Estimated by a model fitted to DFT

Compound, Symmetry, Case, Theory, Result
"zircon, ZrSiO4", -, complex of substitutional gallium on the silicon sublattice and tantalum substituting for zirconium, estimated HSE06, energy gain upon Ga_Si(-1) + Ta_Zr(-1) → Ga_Si–Ta_Zr(-2) -0.14 eV
GaP (gallium phosphide), -, complex formed by the vanadium interstitial and C on the Ga site, surrogate DFT-HSE06, binding energy (positive if they attract) (C_Ga(+1) + vanadium_i(+2) → C_Ga–vanadium_i(+3)) -0.01 eV
wurtzite GaN, -, complex of a single Cu interstitial and Be on the Ga sublattice at nearest-neighbour separation, ML-estimated HSE06, equilibrium binding energy at the valence band's top 1.67 eV
diamond cubic Si, -, complex of the vanadium interstitial and a substitutional platinum impurity, ML-DFT-HSE06, binding energy (positive if they attract) (between neutral defects) 1.6 eV
4H-SiC, -, O_Si substitution beside Mg in place of one C atom, estimated HSE06, association energy for Mg_C(+1) + O_Si(+1) → Mg_C–O_Si(+2) 3.4 eV
wurtzite AlN, P63mc, B_Al substitution next to tantalum replacing an aluminum atom, ML-HSE06, stabilization energy of the pair in B_Al(0) + Ta_Al(-2) → B_Al–Ta_Al(-2) 0.73 eV
C, Fd-3m, Hf_C-Mg_C pair, ML-estimated HSE06, binding energy of the complex formed via Hf_C(0) + Mg_C(-1) → Hf_C–Mg_C(-1) 2.86 eV
polar orthorhombic HfO2, -, In_Hf-Li_Hf complex, ML-HSE06, fixed-charge binding energy (q = -4) -0.34 eV